Surrogate-model predictions

{"compound": "bixbyite scandium sesquioxide", "system": "diffusion of interstitial Sb, q = -1", "method": "ML-r²SCAN", "migration barrier [eV]": 1.27}
{"compound": "rutile germanium(IV) oxide", "system": "diffusion of interstitial Fe, q = +3", "method": "ML-HSE06", "migration barrier [eV]": 0.72}
{"compound": "ordered zincblende InGaAs₂", "system": "diffusion of interstitial H, q = -1", "method": "surrogate r²SCAN", "migration barrier [eV]": 0.72}
{"compound": "tetragonal zirconium(IV) oxide", "system": "diffusion of interstitial Mg, q = +2", "method": "estimated r²SCAN", "migration barrier [eV]": 2.09}